Estimates for ideal, clean interfaces

- cubic BaNbO3(111) on cubic Pb(100): surrogate r2SCAN+rVV10 work of separation 1.58 J/m²